Sc-Ni compound ScNi3 (Pm-3m) | ML-DFT-r2SCAN | vibrational contribution to the free energy at 100 K: 33 meV/atom
Hf-Fe-Co-Pt compound HfFeCoPt (Pmmm) | ML-DFT-r2SCAN | magnetic moment: 0.79 μB per atom
Co-Pd-Ag compound CoPd6Ag (P4/mmm) | ML-DFT-r2SCAN | Im ε_inter at ħω = 1.25 eV: 35
indium tantalum oxide In12TaO20 (I23) | ML-DFT-r2SCAN | cell volume per atom: 13 Å3/atom
Fe2(HPO3)3 (P63/m) | ML-r2SCAN+U shifted to the HSE06 gap | refractive index perpendicular to the c axis at 589 nm: 1.7
W-Au-Pd compound W2AuPd2 (Immm) | ML-DFT-r2SCAN | −Re(ε)/Im(ε) at a wavelength of 633 nm: 0.1
Ag3AsF6 (R3) | ML-DFT-r2SCAN | m*_DOS (electrons): 1.6 m_e
lanthanum nickel iridium silicide La2Ni3IrSi4 (Pbcm) | ML-DFT-r2SCAN | stiffness matrix element C13: 102 GPa